# Estimates from a network trained on simulations for known or invented materials (not calculations)

Q: What does ML-DFT (r2SCAN) give for MgTa₄Ag₇Ge₁₂Ir₁₆ (P-4m2)?
A: The compression modulus is 186 GPa.

Q: What does ML-DFT (r2SCAN) give for the (103) facet of In₂ZnSiAs₄ (I-42m)?
A: The surface energy is 0.7 J/m².

Q: What does ML-DFT (r2SCAN) give for the scandium tantalum iridium boride Sc₂TaIr₅B₂ (P4/mbm)?
A: The ΔE_f is -0.9 eV atom⁻¹.

Q: What does ML-DFT (r2SCAN) give for the beryllium platinum telluride Be₅PtTe₆ (P-4m2)?
A: The static dielectric constant ε_0 is 9.